Estimated by a model fitted to DFT

crystal	case	theory	result
rhombohedral LaAlO3	C_Al-Nb_Al pair	surrogate HSE06	fixed-charge binding energy (q = +2) 0.23 eV
bulk 2H-MoS2	complex of a Zn atom occupying a Mo site and a Ni_i interstitial	ML-estimated HSE06	fixed-charge binding energy for Zn_Mo(-2) + Ni_i(0) → Zn_Mo–Ni_i(-2) 1.28 eV